Calculated results with some random noise added

When a single Al atom replacing Hf and the F_O substitutional defect on neighbouring sites in baddeleyite-type HfO2 is calculated with approximate HSE06, the E_B (neutral) is 5.61 eV.